# Neural-network predictions for real and hypothetical materials (not simulated directly)

Task: estimate the ML-r²SCAN result for hexagonal NaPtGa2 intermetallic in #194.
Answer: predicted band gap Eg 0.00 eV

Task: estimate the ML-r2SCAN+rVV10 result for Cu(111) on top of ZnTiO3(0001) (ilmenite type) (remark: this method failed a lab check).
Answer: separation work 1.09 J/m^2

Q: What does ML-r2SCAN+rVV10 give for P42/mnm ZnF2(100) on Pnma GeS(100) (remark: this method failed a lab check)?
A: The ideal work of separation (W_sep) is 0.24 J/m^2.

Task: estimate the ML-r2SCAN+rVV10 result for Ti(0001) on top of V2C(110) (ζ-Fe2N type) (remark: this method failed a lab check).
Answer: separation work 4.86 J/m^2